A fitted model's guesses for known or invented materials

With ML-DFT (r2SCAN), we obtain for the RuAsP(11-1) surface (space group P21/c) a surface energy of 1.6 J/m². With ML-DFT (LDA), we obtain for the Sc3CuSi5Rh4(301) surface (space group I4/mmm) a work function of 4.6 eV. With ML-hybrid DFT (HSE06), we obtain for HfOS (space group P4/nmm) (remark: without LO-TO splitting) a highest zone-center phonon of 596 cm⁻¹. With ML-DFT (PBEsol), we obtain for Ir5Ni12Mn3 (space group P63/mmc) a phonon-limited resistivity at 300 K of 44 μΩ cm. With ML-r2SCAN+rVV10, we obtain for amorphous W59Si26H11B4 (2.695 g/cm3) (remark: a learned potential made the glass) a Young's modulus of 275 GPa. With ML-r2SCAN with HSE06 band edges, we obtain for a substitutional Ga impurity at the C site (GaC) in CuRbC2 (space group P42/mmc) (at the allowed chemical potentials that minimize its formation energy) (remark: further charges may be stable) a formation energy with Fermi level in mid gap of 2.6 eV. Calculations on the (110) surface of Zr2Ag21As9O37 (space group P-43n) (from the bulk band edges) with ML-DFT (r2SCAN) yield an ionization energy of 5.9 eV. With ML-r2SCAN+U, we obtain for beta-Nb2CuO6 a bulk modulus of 146 GPa. With ML-DFT (r2SCAN), we obtain for the CdZn2Mg3I12(210) surface (space group P4/m) an ionization energy of 6.4 eV. Calculations on a Ga(010)/BeAl2O4(101) stack with ML-r2SCAN+rVV10 with HSE06 band edges yield an electron barrier of 4.2 eV. Calculations on FeSc7Te14Se2O48 (space group R3) with ML-DFT (r2SCAN) yield a hole mass of 14 m_e. With ML-DFT (r2SCAN), we obtain for the NbTi3N2(011) surface (space group P21/m) a work function of 3.5 eV. With ML-DFT (r2SCAN), we obtain for the (100) surface of Cr3AlC (space group Pm-3m) an adsorption energy of OH by r2SCAN of -1.4 eV. Calculations on monolayer arsenene on Fe(110) with ML-r2SCAN+rVV10 with HSE06 band edges (remark: this method failed a lab check) yield an electron barrier of 0.8 eV. With ML-DFT (r2SCAN), we obtain for a dilute Hf solute in Ti (space group P63/mmc) a heat of solution from its element of 0.2 eV. Calculations on Ca5Ge2Sb2 (space group Cmce) with ML-r2SCAN+rVV10 yield a plasma frequency of 1.4 eV.